Compound & Symmetry & Functional & Formation energy [eV per atom] \\
\hline
Sr4AgTe13 & P4/mmm & ML-r2SCAN+rVV10 & -0.86 \\